Output of a DFT surrogate for real and hypothetical materials (not first-principles results).

When AlAs0.4375P0.5625/AlAs0.25Sb0.75 on InP(110) is calculated with ML-HSE06 + SOC (remark: this method failed a lab check), the electron barrier from the first layer into the second is 0.34 eV.

We ran ML-r2SCAN on the HfO2/crystalline W3Al interface (remark: a learned potential made the glass; this method failed a lab check) and found that its effective work function is 3.87 eV.

When Sn3AgPt2Sc2Tm (space group Imm2) is calculated with ML-r2SCAN+rVV10, the bulk modulus is 111 GPa.

We ran ML-RPBE on the (001) face of In4Ni2Ti (space group C2/m) and found that its adsorption energy of N by RPBE is -0.01 eV.